| Crystal | Space group | Method | Remark | Result |
|---|---|---|---|---|
| Ga4As2O9 | Pbam | ML-GW (G0W0@r2SCAN) | - | estimated band-gap energy 5.86 eV |
| amorphous Ti$_{0.44}$Hf$_{0.38}$La$_{0.18}$O$_x$ | - | ML-r2SCAN | a learned potential made the glass | static dielectric constant ε$_0$ 23.7 |
| orthorhombic SmBS$_3$ | Pna2$_1$, #33 | ML-r2SCAN+rVV10 | - | average linear thermal expansion coefficient at 300 K 10.3 10⁻⁶/K |
| triclinic MgP$_4$S$_6$I$_{10}$ | P-1, #2 | ML-HSE06 | - | estimated band-gap energy 2.46 eV |